Formula & Symmetry & Method & CB1–CB2 separation within the CBM spin channel [eV] \\
\hline
Mn$_{4}$Sr$_{3}$CaO$_{12}$ & P$\bar{6}$m2, no. 187 & ML-r²SCAN+U & 0.01 \\
PuZnCsTe3 & No. 63 & ML-r²SCAN+rVV10 & 0.03 \\
InNiGd$_{3}$S$_{7}$ & P6$_{3}$, no. 173 & ML-r²SCAN & 0.00 \\
BaTi2Mn2Bi2O10 & P21/c & ML-r²SCAN+U & 0.05 \\
W$_{6}$Mo$_{6}$CuCd$_{11}$O$_{48}$ & P$\bar{1}$, no. 2 & ML-r²SCAN & 0.68 \\
EuSr$_{2}$Te$_{2}$F$_{2}$ & P$\bar{4}$m2, no. 115 & ML-r²SCAN & 0.31 \\
PdV5O7 & P21/c & ML-r²SCAN+U & 0.01 \\
FeMnO$_{5}$As & Pnma, no. 62 & ML-r²SCAN+U & 0.04 \\
CoO$_{9}$F$_{27}$ & C2/c, no. 15 & ML-r²SCAN & 0.02 \\
Ag$_{2}$MoB$_{2}$O$_{6}$ & C2/m, no. 12 & ML-r²SCAN+U & 1.15 \\
CoNiCaF$_{6}$ & P4$_{2}$nm, no. 102 & ML-r²SCAN+U & 0.01 \\
Mg4Ni2GeO8 & I4/mmm & ML-r²SCAN+U & 0.47 \\
RuCaF$_{6}$ & P$\bar{1}$, no. 2 & ML-r²SCAN & 0.02 \\
liebenbergite (nickel orthosilicate) & - & ML-r²SCAN+U & 0.00 \\
Mn$_{3}$Y$_{2}$Sb$_{3}$O$_{14}$ & C2/m, no. 12 & ML-r²SCAN+U & 0.86 \\
PuTh$_{4}$O$_{10}$ & I4/mmm, no. 139 & ML-r²SCAN & 0.07 \\
MnRhCs$_{2}$Cl$_{6}$ & P$\bar{1}$, no. 2 & ML-r²SCAN+U+rVV10 & 0.38 \\
RaSr2CoF8 & P2/m & ML-r²SCAN+U & 0.54 \\
TlPdFeF6 & P312 & ML-r²SCAN & 0.02 \\
Mn$_{9}$Mg$_{8}$P$_{7}$O$_{38}$ & P$\bar{1}$, no. 2 & ML-r²SCAN+U & 0.16 \\
RuZnBa$_{2}$O$_{5}$ & Cmc2$_{1}$, no. 36 & ML-r²SCAN & 0.01 \\
V$_{2}$HfCa$_{3}$O$_{10}$ & P$\bar{1}$, no. 2 & ML-r²SCAN & 0.03 \\
TiCrBiO$_{5}$ & P$\bar{1}$, no. 2 & ML-r²SCAN+U & 0.14 \\
C6H12CuN2O8 & Fdd2 & ML-r²SCAN+rVV10 & 0.01 \\